Machine-learning estimates, not calculations

According to estimated r2SCAN+rVV10, P63/mmc Ti2GaN(0001) on Pmmn Ag3Sn(100) has a work of separation of 3.66 J/m².

At the estimated r2SCAN+rVV10 level, Fm-3m ThP(100) on Fd-3m MgSc2S4(110) (remark: this method failed a lab check: work of separation) shows a work of separation of 0.95 J/m².

According to estimated r2SCAN+rVV10, P63/mmc Nd(0001) on Pm-3m HfRu(111) has a work of separation of 3.46 J/m².

At the estimated r2SCAN+rVV10 level, Ir(111)/LaZn(110) shows a work of separation of 4 J/m².

At the estimated r2SCAN+rVV10 level, Ti(0001)/LaH₂(111) shows a work of separation of 2.31 J/m².

According to estimated r2SCAN+rVV10, BaNb₇O₉(001)/c-BN(110) (remark: this method failed a lab check: work of separation) has a work of separation of 1.11 J/m².

According to estimated r2SCAN+rVV10, Pd₁₃Te₃(111)/Ag(100) has a work of separation of 2.44 J/m².

At the estimated r2SCAN+rVV10 level, PtTe₂(0001)/ZrMo₂(111) shows a work of separation of 2.73 J/m².